Surrogate-model predictions

rhombohedral HgIn (01-12)/Chevrel-phase Mo3Te4 (10-11); estimated r²SCAN+rVV10; work of separation per unit area: 0.9 J/m^2
tetragonal MoSi2 (001)/trigonal TiTe2 (0001); estimated r²SCAN+rVV10; work of separation per unit area: 0.8 J/m^2
F-43m TiNiSn(110) on Pm-3m Sr3BiN(110); estimated r²SCAN+rVV10; work of separation per unit area: 1.5 J/m^2
marcasite-type CuSe2 (101)/tetragonal CdSiAs2 (101); estimated r²SCAN+rVV10 (remark: this method failed a lab check: work of separation); work of separation per unit area: 0.5 J/m^2
film of Tl (0001) on β-NaFeO2-structured LiGaO2 (100); estimated r²SCAN+rVV10 (remark: this method failed a lab check: a work of adhesion's change between two substrates); interface separation energy: 1 J/m^2
hexagonal LaGa2 (10-12)/tetragonal CdZnTe2 (001) [zincblende (100)]; estimated r²SCAN+rVV10 (remark: this method failed a lab check: work of separation); work of separation per unit area: 1.6 J/m^2
tetragonal BaZrN2 (001)/tetragonal ZnF2 (100); estimated r²SCAN+rVV10; work of separation per unit area: 0.8 J/m^2
tetragonal MoO2 (100)/rhombohedral KErS2 (10-14); estimated r²SCAN+rVV10 (remark: this method failed a lab check: work of separation); work of separation per unit area: 0.6 J/m^2
F-43m NiMnSb(100) on Fm-3m TaN(100); estimated r²SCAN+rVV10; work of separation per unit area: 2.3 J/m^2
CsCl-type NdHg (110)/cubic Nb3Pt (110); estimated r²SCAN+rVV10; work of separation per unit area: 3 J/m^2
hexagonal MoN (11-20)/delafossite PtCoO2 (0001); estimated r²SCAN+rVV10; work of separation per unit area: 5.3 J/m^2
hexagonal TaB2 (10-11)/hexagonal Ni3N (10-11); estimated r²SCAN+rVV10; work of separation per unit area: 4.4 J/m^2
L12 NbRh3 (110)/L21 Co2FeAl (110); estimated r²SCAN+rVV10; work of separation per unit area: 4.6 J/m^2
tetragonal ZrH2 (112)/hexagonal GaN (10-10); estimated r²SCAN+rVV10 (remark: this method failed a lab check: work of separation); work of separation per unit area: 3 J/m^2
rhombohedral Zr3O (0001)/trigonal MgO2H2 (0001); estimated r²SCAN+rVV10 (remark: this method failed a lab check: work of separation); work of separation per unit area: 0.7 J/m^2
P4132 Mo3Al2C(100) on P4/nmm TaMoN(001); estimated r²SCAN+rVV10; work of separation per unit area: 2.8 J/m^2